Q: What does an ML model of a learned potential give for amorphous Si58Mg32Ti10 oxide?
A: The density is 2.54 g/cm³.

Task: estimate the ML model of a learned potential result for Ge$_{0.29}$Sb$_{0.09}$Te$_{0.62}$ glass.
Answer: density 5.58 g/cm³

Task: estimate the ML model of a learned potential result for Ge$_{0.18}$Si$_{0.24}$Sb$_{0.07}$Te$_{0.09}$Se$_{0.42}$ glass.
Answer: density 4.01 g/cm³

Task: estimate the ML model of a learned potential result for silicon tantalum titanium oxynitride glass (Ta/(Si+Ta+Ti) = 0.15, Ti/(Si+Ta+Ti) = 0.04, N/(N+O) = 0.39).
Answer: density 3.55 g/cm³

Q: What does an ML model of a learned potential give for Ge$_{0.12}$Sb$_{0.15}$Te$_{0.73}$ glass?
A: The density is 5.75 g/cm³.

Task: estimate the ML model of a learned potential result for Si$_{0.12}$Se$_{0.88}$ glass.
Answer: density 3.73 g/cm³

Q: What does an ML model of a learned potential give for Si$_{0.55}$Al$_{0.33}$Y$_{0.12}$O$_{1.775}$ glass?
A: The density is 2.73 g/cm³.

Task: estimate the ML model of a learned potential result for amorphous Mg55S31Y14 oxynitride with 32% N.
Answer: density 3.60 g/cm³

Q: What does an ML model of a learned potential give for amorphous Si78Sc17Mg5 oxide?
A: The density is 2.40 g/cm³.

Q: What does an ML model of a learned potential give for amorphous Si43Y33Ta24 oxynitride with 23% N?
A: The density is 5.01 g/cm³.

Task: estimate the ML model of a learned potential result for amorphous Si84Y16 oxide.
Answer: density 2.61 g/cm³

Task: estimate the ML model of a learned potential result for Al$_{0.52}$Y$_{0.24}$Sc$_{0.13}$Si$_{0.11}$O$_{1.555}$ glass.
Answer: density 3.60 g/cm³